SnTiGe2O8 (I-4m2); ML-r2SCAN meta-GGA; mean LO phonon frequency ωLO 74.2 meV
C8H5F3N2 (P32); ML-r²SCAN+rVV10 and r²SCAN; mean LO phonon frequency ωLO 46.1 meV
BiAlO3 (Pnma); ML-r2SCAN meta-GGA; mean LO phonon frequency ωLO 62.1 meV
TaOF3 (P212121); ML-r2SCAN meta-GGA; mean LO phonon frequency ωLO 64.7 meV
Ca2Sn2PdSe6S2 (C2/m); ML-r2SCAN meta-GGA; mean LO phonon frequency ωLO 23.7 meV
WMgO4 (P2/c); ML-r2SCAN meta-GGA; mean LO phonon frequency ωLO 77.8 meV
LaTl2BiO6 (R3c); ML-r2SCAN meta-GGA; mean LO phonon frequency ωLO 51.5 meV
RbLiNp2F12 (P1); ML-r2SCAN meta-GGA; mean LO phonon frequency ωLO 36.9 meV